formula & method & remark & Schottky barrier Φ_n [eV] \\
\hline
cubic Ir(111) contact to cubic BeS(110), lattice match 3 & ML-r2SCAN+rVV10 with HSE06 band edges & this method failed a lab check & 1.68 \\
tetragonal VNi3(001) contact to anti-Ruddlesden-Popper Ca4P2O(001) & ML-r2SCAN+rVV10 with HSE06 band edges & this method failed a lab check & 0.11 \\
Im-3m Mo(110) on Pnna GeAsSe(001) & ML-r2SCAN+rVV10 with HSE06 band edges & this method failed a lab check & 1.26 \\
bcc Nb(110) contact to orthorhombic TlF3(010) & ML-r2SCAN+rVV10 with HSE06 band edges & this method failed a lab check & -0.67 \\
cubic ScS(100) contact to tetragonal GeO2(100) & ML-r2SCAN+rVV10 with HSE06 band edges & this method failed a lab check & -0.18 \\
hexagonal NbB2(11-20) contact to wurtzite-stannite Cu2MgSiSe4(010) & ML-r2SCAN+rVV10 with HSE06 band edges & this method failed a lab check & 1.09 \\
rhombohedral Ni3S2(01-12) contact to rhombohedral KNdTe2(10-14) & ML-r2SCAN+rVV10 with HSE06 band edges & this method failed a lab check; 4f levels left out & 0.87 \\
hexagonal NbN(10-10) contact to orthorhombic BaSiO3(001) & ML-r2SCAN+rVV10 with HSE06 band edges & this method failed a lab check & 2.84 \\